Values estimated by a neural network (not first-principles results)

ZrFe5Ge (Pnma) was studied in ML-r2SCAN+rVV10, where its estimated band gap equals 0.00 eV.
AgHf3 (#223) was studied in ML-DFT (r2SCAN) (remark: without LO-TO splitting), where its highest-frequency Γ mode without LO–TO splitting equals 183 1/cm.
Within ML-DFT (r2SCAN), GaNi2Mg (#123) is found to have a modulus of rigidity of 50 GPa.
crystalline Ru3Ti on amorphous Al2O3 with 4.5 O/nm² between them was studied in ML-DFT (r2SCAN) (remark: a learned potential made the glass), where its work of separation with slabs frozen at the interface geometry equals 2.49 J/m².
Within ML-r2SCAN+rVV10, Mg3Pu2S8 (#12) is found to have an estimated band gap of 0.39 eV.
Within ML-r2SCAN+rVV10, Rb2MoO2S2 (C2/c) is found to have a compression modulus of 21.2 GPa.
Within ML-DFT (r2SCAN), Sc3Ti2N6 (C2/m) is found to have an E_f of -1.77 eV per atom.
an InMg gate on a-SiO2 was studied in ML-DFT (r2SCAN) (remark: a learned potential made the glass; this method failed a lab check), where its eWF equals 3.65 eV.
A magnesium self-interstitial in ordered Mg0.125Zn0.875O (#156) was studied in ML-hybrid DFT (HSE06) (remark: further charges may be stable), where its (0/+) defect level above the top of the valence band equals 2.76 eV.
Within ML-hybrid DFT (HSE06), a Ga2O3(130) slab (#36) (from the bulk band edges) is found to have an ionization potential (IP) of 9.25 eV.
Within ML-r2SCAN+rVV10, melt-quenched amorphous Si0.69Y0.22Al0.09O1.56N0.19 (remark: a learned potential made the glass) is found to have an energy of formation from the elements of -2.95 eV per atom.
R-3c Al2O3(0001) on I23 Bi12SiO20(100) was studied in ML-r2SCAN+rVV10 with HSE06 band edges, where its valence band discontinuity ΔEv (positive if higher in Al2O3) equals -0.54 eV.